Surrogate-model predictions

| formula | case | functional | remark | E(+8/+6) - E_VBM [eV] |
|---|---|---|---|---|
| baddeleyite-type HfO2 | C–Re defect pair (C_O–Re_Hf) | ML-estimated HSE06 | shallow levels aren't counted | 1.4 |